Machine-learning estimates, not calculations

Formula & System & Theory & Complex binding energy for total charge -3 [eV] \\
\hline
hafnon, HfSiO4 & Si at a site normally held by Hf paired with one Cl atom in place of a host O atom at nearest-neighbour distance & ML-estimated HSE06 & 0.86 \\